Predictions of a model fitted to DFT for possibly hypothetical materials (not calculations):

Formula	Symmetry	Method	Estimated energy band gap [eV]
La3In6Al2	Im-3m	ML-DFT-r2SCAN	0.00
Rb3Sr2NpTe6	C2/m	ML-r2SCAN+rVV10	0.28
monoclinic K18Na2AgF36	C2	ML-DFT-r2SCAN	0.66
monoclinic Mn8AlTe2	C2/m	ML-DFT-r2SCAN	0.00
monoclinic Rb3Sb	P21/c	ML-DFT-r2SCAN	0.60
tetragonal Sc6Hf2Pd5Al16	I4/mmm	ML-DFT-r2SCAN	0.00
triclinic Pb2C2O4	P-1	ML-r2SCAN+rVV10	2.61
BaCaYAl6	P6/mmm	ML-DFT-r2SCAN	0.00
orthorhombic Zr6IO4	Cmcm	ML-DFT-r2SCAN	0.00
monoclinic Cs4K3Rb2Zn3F18	P21/m	ML-DFT-r2SCAN	0.00
SrLa3Mn3AlSi4Ga12	P1	ML-DFT-r2SCAN	0.00
La8ZnAs3Ir3Pd3	Pmmm	ML-DFT-r2SCAN	0.00
tetragonal Y3Ta2InN3	P4/mnc	ML-revTPSS	0.00
tetragonal CsY3Zn2Sn	P4mm	ML-DFT-PBEsol	0.00
cubic TiPdCuGa	F-43m	ML-DFT-r2SCAN	0.00
triclinic C13H12ClNGa3S	P-1	ML-r2SCAN+rVV10	2.28